Surrogate-model predictions

The Ba–vacancy pair moving on the Cu sublattice in fcc Cu was studied in ML-estimated r²SCAN, where its migration barrier equals 1.42 eV.